Machine-learning estimates (not simulated directly):

Compound & Method & Remark & Density [g/cm3] \\
\hline
amorphous SiCaWTiO$_{x}$ (Si:Ca:W:Ti = 55:22:13:10) & ML-r2SCAN+rVV10 & a learned potential made the glass & 3.24 \\
amorphous Ge–As–Te–S (12 at.% Ge, 20 at.% As, 64 at.% Te and 4 at.% S) & ML-r2SCAN+rVV10 & a learned potential made the glass & 5.28 \\
amorphous Sb–Te–Se (35 at.% Sb, 16 at.% Te and 49 at.% Se) & ML-r2SCAN+rVV10 & a learned potential made the glass & 5.34 \\
amorphous Zn67Ga20S13 oxide & ML-r2SCAN+rVV10 & a learned potential made the glass & 4.98 \\
amorphous B63K30P7 oxide & ML-r2SCAN+rVV10 & a learned potential made the glass & 2.21 \\
amorphous As–Te–Se (14 at.% As, 51 at.% Te and 35 at.% Se) & ML-r2SCAN+rVV10 & a learned potential made the glass & 5.18 \\
amorphous PZnZrO$_{x}$ (P:Zn:Zr = 55:26:19) & ML-r2SCAN+rVV10 & a learned potential made the glass & 3.52 \\
amorphous GaSiZnO$_{x}$ (Ga:Si:Zn = 48:33:19) & ML-r2SCAN+rVV10 & a learned potential made the glass & 4.07 \\
amorphous Si–Te–Se–S (28 at.% Si, 39 at.% Te, 26 at.% Se and 7 at.% S) & ML-r2SCAN+rVV10 & a learned potential made the glass & 3.92 \\
amorphous NbSiO$_{x}$ (Nb:Si = 60:40) & ML-r2SCAN+rVV10 & a learned potential made the glass & 3.37 \\
amorphous Zr–Ge–Se–S (19 at.% Zr, 10 at.% Ge, 7 at.% Se and 64 at.% S) & ML-r2SCAN+rVV10 & a learned potential made the glass & 3.35 \\
amorphous W48N30Al10Ru12 & ML-r2SCAN & a learned potential made the glass & 13.44 \\
amorphous Ti45Zr33Na22 oxide & ML-r2SCAN+rVV10 & a learned potential made the glass & 4.24 \\
amorphous Hf-P-O-N (cation ratio Hf:P = 92:8, N/(N+O) = 0.3) & ML-r2SCAN+rVV10 & a learned potential made the glass & 9.30 \\
amorphous BYMgTiO$_{x}$ (B:Y:Mg:Ti = 47:35:9:9) & ML-r2SCAN+rVV10 & a learned potential made the glass & 3.76 \\
amorphous CoFe (atomic ratio Co:Fe = 70:30) & ML-r2SCAN & a learned potential made the glass & 8.47 \\